Machine-learning estimates, not calculations

estimated r2SCAN+rVV10 run on body-centered cubic Mo(111)/antifluorite Ir2P(110) finished: work of separation = 4.81 J/m²
estimated r2SCAN+rVV10 run on B-ended ZrB2(0001)–Zr(0001) interface (remark: this method has passed no lab check, and failed one on pairs that react) finished: work of separation = 7.97 J/m²
estimated r2SCAN+rVV10 run on Ti-ended Ti2SC(0001)–La(111) interface (remark: this method has passed no lab check, and failed one on pairs that react) finished: work of separation = 2.63 J/m²
estimated r2SCAN+rVV10 run on fluorite-type PtIn2(110)/body-centered cubic Mo(100) finished: work of separation = 3.1 J/m²
estimated r2SCAN+rVV10 run on hexagonal Ru(0001)/trigonal AlPO4(0001) (remark: this method failed a lab check: work of separation) finished: work of separation = 1.47 J/m²
estimated r2SCAN+rVV10 run on marcasite-type NiSb2(010)/cubic TiC(100) finished: work of separation = 1.18 J/m²
estimated r2SCAN+rVV10 run on MgCu2-type YPt2(110)/orthorhombic BaB2Se6(001) (remark: this method failed a lab check: work of separation) finished: work of separation = 1.09 J/m²
estimated r2SCAN+rVV10 run on cubic ZnS(110)/γ-KNO3(11-20) finished: work of separation = 0.34 J/m²
estimated r2SCAN+rVV10 run on hexagonal Ta3AlC2(0001)/cubic Rb2PbCl6(111) (remark: this method failed a lab check: work of separation) finished: work of separation = 2.39 J/m²
estimated r2SCAN+rVV10 run on rhombohedral AgScO2(0001)/layered hexagonal MgMoN2(0001) finished: work of separation = 3.01 J/m²
estimated r2SCAN+rVV10 run on cubic ZrN(100)/cubic pyrochlore Ca2Ta2O7(100) (remark: this method failed a lab check: work of separation) finished: work of separation = 1.03 J/m²
estimated r2SCAN+rVV10 run on P213 PdGa(110) on Pm-3m YMg(110) finished: work of separation = 2.91 J/m²
estimated r2SCAN+rVV10 run on body-centered cubic Nb(110)/cubic LaRh2(110) finished: work of separation = 4.04 J/m²
estimated r2SCAN+rVV10 run on cubic Rb2TeCl6(111)/cubic Mg2Sn(111) finished: work of separation = 0.64 J/m²
estimated r2SCAN+rVV10 run on trigonal CaMg2As2(0001)/rhombohedral Ga2O3(01-12) finished: work of separation = 1.57 J/m²
estimated r2SCAN+rVV10 run on cubic SrHg(100)/orthorhombic Ca2Sn(001) (remark: this method failed a lab check: work of separation) finished: work of separation = 1.22 J/m²
estimated r2SCAN+rVV10 run on cubic Ir(100)/hexagonal CaAgP(10-10) (remark: this method failed a lab check: work of separation) finished: work of separation = 3.64 J/m²
estimated r2SCAN+rVV10 run on orthorhombic Fe3Al2Si4(001)/hexagonal Ru(0001) finished: work of separation = 4.77 J/m²
estimated r2SCAN+rVV10 run on Li(110) on Al2O3(100) (β-gallia structure) (remark: this method failed a lab check: a work of adhesion's change between two substrates) finished: work of separation = 0.9 J/m²
estimated r2SCAN+rVV10 run on orthorhombic BaPd(010)/β-DyH2(110) finished: work of separation = 0.81 J/m²
estimated r2SCAN+rVV10 run on tetragonal Ba4As2O(001)/cubic KMgF3(110) finished: work of separation = 0.35 J/m²
estimated r2SCAN+rVV10 run on cubic SrPd2(100)/413 MAX phase AlTi4N3(0001) finished: work of separation = 3.35 J/m²
estimated r2SCAN+rVV10 run on F-43m InSb(110) on Fm-3m K2Se(110) finished: work of separation = 0.44 J/m²
estimated r2SCAN+rVV10 run on In(101) on YTaO4(−111) (M′-fergusonite structure) (remark: this method failed a lab check: a work of adhesion's change between two substrates) finished: work of separation = 0.46 J/m²